{"compound": "Lu2U(CrO4)2(TeO3)2", "space_group": "P-1, #2", "method": "ML-HSE06 hybrid DFT", "electronic part of the relative permittivity (ε_el)": 4.06}
{"compound": "two-layer FeCu2S4 slab", "method": "ML-r2SCAN+rVV10", "remark": "this method failed a lab check", "ideal work of separation [J/m²]": 0.428}